{"compound": "Ca3CoGa3", "space_group": "C2/m", "method": "ML-r²SCAN", "predicted band gap [eV]": 0.0}
{"compound": "NaCu3Ti2O6", "space_group": "C2/m", "method": "ML-r²SCAN", "predicted band gap [eV]": 1.5}
{"compound": "V4W3Al", "space_group": "Im-3m", "method": "ML-r²SCAN", "predicted band gap [eV]": 0.0}
{"compound": "P2O5·H2O", "space_group": "P1", "method": "ML-r2SCAN+D4", "predicted band gap [eV]": 6.7}